Estimates from a network trained on simulations for possibly hypothetical materials (not calculations)

When the lithium cadmium molybdenum fluoride LiCdMoF6 (#163) (for T = 300 K) is calculated with ML-r2SCAN+U, the isotopically pure lattice thermal conductivity is 2.98 W/(m K).

When intermetallic Th5Ir3 (#193) is calculated with ML-DFT-r2SCAN, the mean linear thermal expansion at 300 K is 9.1 ppm/K.

We ran ML-r2SCAN+rVV10 on the rubidium lithium scandium chloride Rb2LiScCl6 (#225) and found that its energy of formation is -2.43 eV per atom.

When Zn vacancy diffusion in intermetallic SrZn4 (#63) (path: the easiest) is calculated with ML-r2SCAN on a learned potential's paths, the migration barrier is 0.43 eV.

When mercuric bromide (HgBr2) (#52) is calculated with ML-HSEsol, the predicted band gap is 3.02 eV.

We ran ML-r2SCAN with HSE06 band edges on F at the Te position in MgO5Te2 (#60) (defect formation energy minimized over growth conditions) (remark: further charges may be stable) and found that its formation energy with Fermi level in mid gap is 1.91 eV.

When the dilute limit of Nb doping in gold (Au) (#194) is calculated with ML-DFT-r2SCAN, the heat of solution from its element is 0.18 eV.

When Al7Be7Cd3P9Te7 (#160) is calculated with ML-DFT-r2SCAN, the mean electron mass is 0.52 electron masses.

We ran ML-DFT-r2SCAN on amorphous SiO2/HfO2 with an oxide layer of 75% Y and 25% Ce (remark: a learned potential made the glass; this method failed a lab check; the HfO2 is largely crystalline) and found that its threshold shift is -0.442 V.

When CIn3O11Y3 (#185) is calculated with ML-DFT-HSE06, the predicted band gap is 3.74 eV.

We ran ML-r2SCAN+rVV10 on C13H11ClO3S (#2) (for T = 300 K) and found that its isotopically pure lattice thermal conductivity is 1.49 W/(m K).

We ran ML-DFT-r2SCAN on the (110) facet of lithium calcium phosphate (LiCaPO4) (#82) (from the bulk band edges) and found that its ionization potential is 6.79 eV.

When the (0001) facet of silicon nitride (Si3N4) (#164) is calculated with ML-DFT-r2SCAN, the ionization potential is 6.88 eV.

When C12H11IO (Cc) is calculated with ML-r2SCAN+rVV10, the predicted band gap is 3.09 eV.

When ordered Mg0.75Zn0.25O (#12) is calculated with ML-r2SCAN+U, the predicted band gap is 3.92 eV.

When the Ge(111)–Ag3Sb interface is calculated with ML-r2SCAN with HSE06 band edges (remark: this method failed a lab check), the electron barrier is 0.64 eV.